Neural-network predictions for known or invented materials:

compound	space group	case	theory	remark	result
tetragonal Y2BiO2(101)/monoclinic NbSb2(20-1) interface	-	-	ML-r²SCAN+rVV10	this method failed a lab check	ideal work of separation (W_sep) 0.96 J m-2
Ba4Ag3In	Pm	-	ML-r²SCAN	-	elastic shear modulus 9.0 GPa
Mg3Zn2Ni3O8	Pmn2_1	-	ML-r²SCAN, quasi-harmonic to first order	-	r²SCAN orientation-averaged coefficient of linear thermal expansion at 300 K 8.9 ×10⁻⁶ K⁻¹
Ti8Ni3Ag	P4/mmm	-	ML-PBEsol	-	intrinsic resistivity at 300 K 29.5 μΩ cm
orthorhombic Cs2Se3(010)/tetragonal CuGaSe2(110)	-	-	ML-r²SCAN+rVV10 with HSE06 band edges	-	barrier height for holes going from the film to the substrate 0.23 eV
Gd2TaO5	Cm	300 K	ML-r²SCAN	-	isotope-pure lattice thermal conductivity (LTC) 5.5 W/(m K)
amorphous Ge40Ga19S41	-	-	ML-r²SCAN+D3	a learned potential made the glass	estimated band gap excluding tail states 1.55 eV
interface of Ba0.5Pb0.5HfO3 with Ba0.5Pb0.5TiO3 on a (001) KTaO3 substrate	-	-	an ML model of a dielectric-dependent hybrid + SOC	this method failed a lab check	barrier height for holes going from the first layer to the second layer -0.26 eV
tetragonal In(001)/monoclinic As2Te3(201) interface	-	-	ML-r²SCAN+rVV10	this method failed a lab check	ideal work of separation (W_sep) 0.47 J m-2
TiCuBi	Pmma	-	ML-r²SCAN+rVV10	-	bare plasma frequency ωpl 3.64 eV
La6WO12	R-3	-	ML-r²SCAN, quasi-harmonic to first order	-	r²SCAN orientation-averaged coefficient of linear thermal expansion at 300 K 8.9 ×10⁻⁶ K⁻¹
Fm-3m InTe(100) on F-43m BN(110)	-	-	ML-r²SCAN+rVV10	this method failed a lab check	ideal work of separation (W_sep) 0.35 J m-2
Gd8TaNb7O32	C2	-	ML-r²SCAN	-	formation energy from the elements -3.44 eV/atom
In0.75Al0.25P/InAs on GaSb(001)	-	-	ML-HSE06 + SOC	this method failed a lab check	barrier height for holes going from the first layer to the second layer -0.26 eV
SnS	P21/m	-	ML-r²SCAN and r²SCAN+rVV10	-	clamped-ion dielectric permittivity ε(∞) 13.8
SnOHF	P2_1	-	ML-HSE06+D3	-	formation energy from the elements -1.60 eV/atom